| Formula | Space group | Functional | Formation energy per atom [eV per atom] |
|---|---|---|---|
| monoclinic Zn3GaCu5 | C2/m, monoclinic | ML-r2SCAN | -0.1 |